Surrogate-model predictions for materials that may not exist

ML-r²SCAN+rVV10 gives RbAs4O6I in P6/mmm an effective mass of holes in the c direction of 4.6 m_e.